Predictions of a model fitted to DFT for possibly hypothetical materials (not calculations).

When the (10-10) surface of Y6Zn4Si3Pd6 (P-62m) is calculated with ML-PBEsol, the surface energy σ is 1.44 J/m^2.

When Mg6Te6AsS(101) surface (Cm, monoclinic) is calculated with ML-r²SCAN, the surface energy σ is 0.30 J/m^2.

We ran ML-r²SCAN on Rb2LiTlTe3(100) surface (P2_13, cubic) and found that its surface energy σ is 0.19 J/m^2.

We ran ML-r²SCAN on SrFeO3(210) surface (Pm-3m, cubic) and found that its surface energy σ is 1.20 J/m^2.

When CsHg3As(010) surface (Cmcm, orthorhombic) is calculated with ML-r2SCAN+rVV10, the surface energy σ is 0.38 J/m^2.

When InTi2TaN4(10-11) surface (P6_3/mmc, hexagonal) is calculated with ML-PBEsol, the surface energy σ is 1.58 J/m^2.

We ran ML-r2SCAN+rVV10 on CsRbTlBr3(20-3) surface (P2_1/m, monoclinic) and found that its surface energy σ is 0.20 J/m^2.

When the (111) surface of V4Rh3Tc (Pmmm) is calculated with ML-r²SCAN, the surface energy σ is 2.62 J/m^2.

We ran ML-r²SCAN on Ir3Co2As5(10-10) surface (P6_3/mmc, hexagonal) and found that its surface energy σ is 1.17 J/m^2.

When Sm6Mg2C(100) surface (Fm-3m, cubic) is calculated with ML-r2SCAN+rVV10, the surface energy σ is 1.01 J/m^2.

We ran ML-r2SCAN+U on the (101) surface of Ni5Ga2O8 (Immm) and found that its surface energy σ is 1.66 J/m^2.

When MgMo7(211) surface (Im-3m, cubic) is calculated with ML-r²SCAN, the surface energy σ is 2.81 J/m^2.

We ran ML-r2SCAN+rVV10 on YSb(100) surface (Fm-3m, cubic) and found that its surface energy σ is 0.75 J/m^2.

We ran ML-r²SCAN on Zr2GeO2(0001) surface (P-3m1, trigonal) and found that its surface energy σ is 0.77 J/m^2.

We ran ML-r²SCAN on the (100) surface of TaNiAl (F-43m) and found that its surface energy σ is 2.72 J/m^2.

When PtBi3(010) surface (P2_1/m, monoclinic) is calculated with ML-r²SCAN, the surface energy σ is 0.35 J/m^2.

We ran ML-r2SCAN+rVV10 on Ca2MnS4(112) surface (Cmcm, orthorhombic) and found that its surface energy σ is 0.55 J/m^2.

We ran ML-r²SCAN on Rb4B9Se9(010) surface (P-1, triclinic) and found that its surface energy σ is 0.14 J/m^2.

When the (101) surface of LiSr3Zn (Pnma) is calculated with ML-r²SCAN, the surface energy σ is 0.42 J/m^2.

When Cs2LuSc5Te10(100) surface (C2/m, monoclinic) is calculated with ML-r²SCAN, the surface energy σ is 0.27 J/m^2.

When Hf3BePd(001) surface (C2/m, monoclinic) is calculated with ML-r²SCAN, the surface energy σ is 1.93 J/m^2.

We ran ML-r²SCAN on the (001) surface of Ag5In5Sn2(TeO4)12 (P2/m) and found that its surface energy σ is 0.78 J/m^2.

When Mo2Rh2B3(20-21) surface (P6_3/mmc, hexagonal) is calculated with ML-r²SCAN, the surface energy σ is 2.60 J/m^2.

When the (11-2) surface of Ti5O (C2/c) is calculated with ML-r²SCAN, the surface energy σ is 2.14 J/m^2.

When Nb3CrCo5Ge10(001) surface (Cmm2, orthorhombic) is calculated with ML-r²SCAN, the surface energy σ is 1.51 J/m^2.

We ran ML-r²SCAN on CaAg8In4(100) surface (I4/mmm, tetragonal) and found that its surface energy σ is 0.76 J/m^2.

We ran ML-r²SCAN on MgTl3(211) surface (Pm-3m, cubic) and found that its surface energy σ is 0.38 J/m^2.

We ran ML-r²SCAN on Cr4Mn2Ga3N3(100) surface (C2/c, monoclinic) and found that its surface energy σ is 1.46 J/m^2.

We ran ML-r2SCAN+rVV10 on Na2HfS2(10-11) surface (R-3m, rhombohedral) and found that its surface energy σ is 0.52 J/m^2.

When Mg5Ni3(001) surface (I4/mcm, tetragonal) is calculated with ML-r²SCAN, the surface energy σ is 1.08 J/m^2.

We ran ML-r²SCAN on Y5MgCu26Sn6(001) surface (P1, triclinic) and found that its surface energy σ is 1.07 J/m^2.

When the (001) surface of BaCaBi2O5 (P4/mmm) is calculated with ML-r²SCAN, the surface energy σ is 0.45 J/m^2.